{"compound": "LaO(NO₃)", "space_group": "Pcca", "method": "ML-r2SCAN+rVV10", "remark": "without LO-TO splitting", "highest zone-center phonon [cm⁻¹]": 1623}
{"compound": "C₁₂H₂₀N₁₄Ni", "space_group": "P1̄", "method": "ML-r2SCAN", "remark": "without LO-TO splitting", "highest zone-center phonon [cm⁻¹]": 3476}
{"compound": "Ca₄SrTe₅", "space_group": "P3̄m1", "method": "ML-r2SCAN+rVV10", "remark": "without LO-TO splitting", "highest zone-center phonon [cm⁻¹]": 222}
{"compound": "Zr₃TiSe₈", "space_group": "R3̄m", "method": "ML-r2SCANh", "remark": "without LO-TO splitting", "highest zone-center phonon [cm⁻¹]": 270}
{"compound": "Hf5Ge3B", "space_group": "P63/mcm", "method": "ML-r2SCAN", "remark": "without LO-TO splitting", "highest zone-center phonon [cm⁻¹]": 546}
{"compound": "P2O5", "space_group": "Pnma", "method": "ML-r2SCAN", "remark": "without LO-TO splitting", "highest zone-center phonon [cm⁻¹]": 1410}
{"compound": "LiCa8Si2C3N17", "space_group": "P2/m", "method": "ML-r2SCAN", "remark": "without LO-TO splitting", "highest zone-center phonon [cm⁻¹]": 2361}
{"compound": "GeBPO5", "space_group": "Pna21", "method": "ML-r2SCAN", "remark": "without LO-TO splitting", "highest zone-center phonon [cm⁻¹]": 1349}
{"compound": "BaAu4Ga4", "space_group": "P42/nmc", "method": "ML-r2SCAN+rVV10", "remark": "without LO-TO splitting", "highest zone-center phonon [cm⁻¹]": 209}
{"compound": "La₂I₅", "space_group": "P2₁/m", "method": "ML-r2SCAN+rVV10", "remark": "without LO-TO splitting", "highest zone-center phonon [cm⁻¹]": 150}
{"compound": "GeAs₂S₅", "space_group": "Pnna", "method": "ML-r2SCAN+rVV10", "remark": "without LO-TO splitting", "highest zone-center phonon [cm⁻¹]": 449}
{"compound": "CdBeS₂", "space_group": "Cm", "method": "ML-r2SCAN", "remark": "without LO-TO splitting", "highest zone-center phonon [cm⁻¹]": 543}
{"compound": "Ca₆Ge₂O", "space_group": "P2₁/c", "method": "ML-r2SCAN", "remark": "without LO-TO splitting", "highest zone-center phonon [cm⁻¹]": 364}
{"compound": "LiLuF₄", "space_group": "Pbcn", "method": "ML-r2SCAN", "remark": "without LO-TO splitting", "highest zone-center phonon [cm⁻¹]": 554}
{"compound": "Gd₇O₁₂", "space_group": "R3̄", "method": "ML-r2SCAN", "remark": "without LO-TO splitting", "highest zone-center phonon [cm⁻¹]": 614}
{"compound": "CdIrF6", "space_group": "P-1", "method": "ML-PBEsol+U", "remark": "without LO-TO splitting", "highest zone-center phonon [cm⁻¹]": 616}
{"compound": "Zn3Zr2TiO9", "space_group": "P21/c", "method": "ML-r2SCAN", "remark": "without LO-TO splitting", "highest zone-center phonon [cm⁻¹]": 776}
{"compound": "AlAsOS₃", "space_group": "P1", "method": "ML-r2SCAN", "remark": "without LO-TO splitting", "highest zone-center phonon [cm⁻¹]": 784}
{"compound": "FeSi₆Pd₂", "space_group": "Fm3̄m", "method": "ML-r2SCAN", "remark": "without LO-TO splitting", "highest zone-center phonon [cm⁻¹]": 388}
{"compound": "KHf2SbSe6", "space_group": "P-31m", "method": "ML-HSEsol", "remark": "without LO-TO splitting", "highest zone-center phonon [cm⁻¹]": 224}
{"compound": "Sr₂NdSbS₆", "space_group": "P2₁/c", "method": "ML-r2SCAN", "remark": "without LO-TO splitting", "highest zone-center phonon [cm⁻¹]": 345}
{"compound": "Fe₄AlGeO₈", "space_group": "P2₁", "method": "ML-r2SCAN", "remark": "without LO-TO splitting", "highest zone-center phonon [cm⁻¹]": 742}
{"compound": "Mn₂GaPo", "space_group": "P4/nmm", "method": "ML-r2SCAN", "remark": "without LO-TO splitting", "highest zone-center phonon [cm⁻¹]": 245}
{"compound": "Sr3P6O6N8", "space_group": "P-3", "method": "ML-r2SCAN", "remark": "without LO-TO splitting", "highest zone-center phonon [cm⁻¹]": 1236}
{"compound": "Ca₃SnTe₄", "space_group": "Pm3̄m", "method": "ML-r2SCANh", "remark": "without LO-TO splitting", "highest zone-center phonon [cm⁻¹]": 170}
{"compound": "AlBrO3", "space_group": "R-3c", "method": "ML-r2SCAN", "remark": "without LO-TO splitting", "highest zone-center phonon [cm⁻¹]": 794}
{"compound": "Mg₁₃Al₂O₁₆", "space_group": "C2/m", "method": "ML-r2SCAN", "remark": "without LO-TO splitting", "highest zone-center phonon [cm⁻¹]": 687}
{"compound": "Ba3Nb4Al3GaO19", "space_group": "C2", "method": "ML-r2SCAN", "remark": "without LO-TO splitting", "highest zone-center phonon [cm⁻¹]": 910}
{"compound": "AuRhF₆", "space_group": "R3̄", "method": "ML-r2SCAN", "remark": "without LO-TO splitting", "highest zone-center phonon [cm⁻¹]": 528}
{"compound": "WPt₂Ag", "space_group": "P4/mmm", "method": "ML-r2SCAN", "remark": "without LO-TO splitting", "highest zone-center phonon [cm⁻¹]": 208}
{"compound": "Co3IrSb4S4", "space_group": "R3", "method": "ML-r2SCAN+rVV10", "remark": "without LO-TO splitting", "highest zone-center phonon [cm⁻¹]": 373}
{"compound": "Cs₁₁BaLaZr₅P₁₂", "space_group": "P1", "method": "ML-r2SCAN", "remark": "without LO-TO splitting", "highest zone-center phonon [cm⁻¹]": 390}